Machine-learning estimates, not calculations

crystal & method & remark & work of separation [J/m²] \\
\hline
Pnnm NiSb2(010) on P-3m1 ZrTe2(0001) & ML-predicted r2SCAN+rVV10 & - & 0.37 \\
Cmcm NiB(010) on Fm-3m Ag(110) & ML-predicted r2SCAN+rVV10 & - & 2.5 \\
gold(111) (Fm-3m) deposited on TmIn3(111) (Pm-3m) & ML-predicted r2SCAN+rVV10 & - & 2.25 \\
La(001) on WC-ended W2C(110) (ζ-Fe2N structure) & ML-predicted r2SCAN+rVV10 & this method has passed no lab check, and failed one on pairs that react & 3.28 \\
Pbam Y4C5(100) on Pm-3m CsBr(110) & ML-predicted r2SCAN+rVV10 & this method failed a lab check: work of separation & 0.57 \\
indium(001) (I4/mmm) deposited on terbium monotelluride (100) (Fm-3m) & ML-predicted r2SCAN+rVV10 & - & 0.81 \\
tantalum dioxide (100) (P42/mnm) deposited on Nb5B6(010) (Cmmm) & ML-predicted r2SCAN+rVV10 & - & 2.57 \\
Ru4Si3(001) (Pnma) deposited on copper(100) (Fm-3m) & ML-predicted r2SCAN+rVV10 & - & 3.48 \\
NbAu2(10-10) (P6/mmm) deposited on boron phosphide (110) (F-43m) & ML-predicted r2SCAN+rVV10 & this method failed a lab check: work of separation & 3.36 \\
film of CuAu(101) on C49-structured hafnium disilicide (101) & ML-predicted r2SCAN+rVV10 & this method has passed no lab check, and failed one on pairs that react & 2.54 \\
Cu2SiSe3(010) (Cc) deposited on rubidium sulfide (110) (Fm-3m) & ML-predicted r2SCAN+rVV10 & - & 0.77 \\
F-43m BN(110) on Pm-3m CsBr(110) & ML-predicted r2SCAN+rVV10 & - & 0.32 \\